yttrium nitrate (space group R3)
functional: ML-r²SCAN
predicted band-gap energy: 4.06 eV

Ti16H20CrN2O18 (space group P-1)
functional: ML-HSE
predicted band-gap energy: 0.95 eV